Neither calculated nor measured, every value below is a machine-learned model's estimate of what the named method would find. Some random noise has been added.

ML-estimated HSE06 defect binding energy (pair and separate parts all uncharged, positive means bound) for Be on the Y sublattice and the Ru interstitial in adjacent positions in the Y2O3 lattice: about 5.3 eV.
In the ML-estimated r2SCAN description of an extra Nb atom between lattice sites at the interface of Hf2Ga (relaxed from COD 1524524) on SiGe(001) (remark: an idealized interface), the segregation energy per dopant atom is about -2.72 eV.
For the binding energy of Li occupying one Si site as a nearest neighbour of Se occupying one O site in ZrSiO4 (remark: all defects neutral), ML-estimated HSE06 yields about 5.7 eV.
Entry for the Ir(111)/Ti-ended Ti5Si3(10-11) (Mn5Si3 structure) junction incorporating O at a coverage of 0.89 ML (remark: this method has passed no lab check, and failed one on pairs that react): ML-estimated r2SCAN+rVV10 relaxed work of separation (cost per unit area of detaching the film, with the impurity on the more favourable face) = about 1.5 J/m².
For the interface segregation energy (referenced to the dopant inside the semiconductor, negative if the best interface site attracts it) for an extra N atom between lattice sites at the boundary between Si(001) and a film of Zn (remark: an idealized interface), the ML-estimated r2SCAN value is -2.11 eV.
For reference, the ML-estimated r2SCAN segregation energy (negative when the best interface site is more stable than a site inside the semiconductor) for Ga on the Si sublattice sitting between the Au (fcc) film and the Si(111) surface (remark: an idealized interface) is -0.93 eV.
Estimated pairing energy (isolated neutral defects minus neutral pair, positive if bound) for the 1NN complex of P on the O sublattice with an empty O lattice site in wurtzite BeO (ML-estimated HSE06): 4.1 eV.
Within the ML-estimated r2SCAN approximation, the minimum segregation energy (interface minus semiconductor interior, at the most favourable site) for a single Pt interstitial at the buried interface of ScB12-covered Si(001) (remark: an idealized interface) takes the value about -2.30 eV.
The ML-estimated HSE06 number for the pair stabilization energy (energy saved by combining two neutral defects into a neutral complex) of bulk hexagonal BN containing an interstitial Zr atom and Br at a site normally held by N as nearest neighbours is 1.7 eV.
For the Zr interstitial and Sc occupying one Mo site on neighbouring sites in MoS2 (P63/mmc), ML-estimated HSE06 gives the binding energy (drop in energy from two distant neutral defects to one neutral pair) as 2.12 eV.
Question: For the RuAl(110)/baddeleyite-type HfO2(111) interface with 4.1 atoms/nm² of Mg (remark: not checked against measurements), what is the separation energy per unit area (after relaxation, impurity kept on the side that minimizes the energy) in ML-estimated r2SCAN? Answer: 0.8 J/m².
What does ML-estimated HSE06 give for the binding energy (drop in energy from two distant neutral defects to one neutral pair) of F on the Si sublattice and Be occupying one Ge site in adjacent positions in the SiGe, ordered as zinc blende (the real alloy is random) lattice? about 1.8 eV.
If ML-estimated HSE06 is used for a vacancy whose nearest neighbours include three N in germanium with vanadium at an interstitial site attached, the resulting attachment energy (one extra neutral interstitial joining a neutral cluster, positive if bound) is about 3.7 eV.
The ML-estimated r2SCAN value of the segregation energy per atom (most stable interface position minus a position inside the semiconductor) for substitutional N at the interface of SiGe(110) with an overlayer of TaSi2 (remark: an idealized interface) is about -2.0 eV.
ML-estimated r2SCAN puts the segregation energy per dopant atom for substitutional N at the interface of Ca (fcc) on Si(001) (remark: an idealized interface) at about -2.9 eV.
Within the ML-estimated r2SCAN+rVV10 approximation, the work of separation (relaxed separated slabs minus the joined interface, per unit area, with the impurity on its preferred side) for rock salt-type HfC(001) covered first with Cl at 11.2 atoms per nm² and then with Y(0001) (remark: this method has passed no lab check, and failed one on pairs that react) takes the value 0.54 J/m².
In ML-estimated HSE06, the pairing energy (isolated neutral defects minus neutral pair, positive if bound) associated with the S_O substitutional defect as a nearest neighbour of one Si atom in place of a host O atom in anatase TiO2 is about -0.26 eV.
